Values estimated by a neural network (not first-principles results)

rhombohedral Ti10Hg7N6 (R3m), (11-20) surface by ML-r²SCAN -> surface energy σ 1.40 J m⁻²
CrSi17P24 (Pm) by ML-HSE06 -> predicted band gap 0.86 eV
tetragonal BaPbBr2F2 (P4mm) by ML-r²SCAN -> ion-clamped dielectric constant 3.88
LaInO3/Sr0.5Ba0.5ZrO3 on BaSnO3(001) by an ML model of a dielectric-dependent hybrid + SOC (remark: this method failed a lab check) -> conduction-band offset (Ba0.5Sr0.5ZrO3 minus LaInO3) 0.24 eV
Na(110) on N-ended Ta2N(11−21) (ε-Fe2N structure) by ML-r2SCAN+rVV10 (remark: this method failed a lab check) -> work of separation 1.12 J m⁻²
orthorhombic MoGaGe (Fdd2), (010) surface by ML-r²SCAN -> surface energy σ 1.76 J m⁻²
Li6Ti2O7 (P-1) by ML-HSE06 -> predicted band gap 4.74 eV
Ba12Hf6Ge5TiO36 (P4/mmm) by ML-r²SCAN (remark: without LO-TO splitting) -> highest-frequency Γ mode without LO–TO splitting 798 cm⁻¹
zinc blende-type BAs(110) with a La(111) overlayer by ML-r2SCAN+rVV10 (remark: this method failed a lab check) -> work of separation 2.51 J m⁻²
orthorhombic Y2S3 (yttrium sesquisulfide) (Fddd), (100) surface by ML-r²SCAN -> surface energy σ 0.55 J m⁻²
tetragonal YCr2CP2 (P4/mmm), (210) surface by ML-r²SCAN -> Ead of C using r²SCAN 2.43 eV
Sc9Al4Ga3O24 (R3), F on O's site by ML-HSE06 (remark: further charges may be stable) -> (-1/0) defect level above the top of the valence band 5.70 eV
MnAl(001) (P4/mmm) on a CaMg2Bi2(0001) (P-3m1) substrate by ML-r2SCAN+rVV10 with HSE06 band edges (remark: this method failed a lab check) -> electron barrier height 0.38 eV
CaSc7V7O28(TeO4) (I222), (102) surface by ML-r²SCAN -> surface energy σ 0.83 J m⁻²
K2NpS3 (C2/m), S on K's site by ML-DD-RSH-CAM (remark: further charges may be stable) -> (0/+1) defect level above the top of the valence band 1.48 eV
Sc4Cu3Sn8Ge4Ir2 (I4/mmm) by ML-r2SCAN, quasi-harmonic to first order -> r²SCAN orientation-averaged coefficient of linear thermal expansion at 300 K 14.2 ppm/K